Estimates from a network trained on simulations for known or invented materials

When trigonal BaPa₂O₆ (P-3m1) is calculated with ML-DFT-r2SCAN, the bulk modulus B is 138 GPa.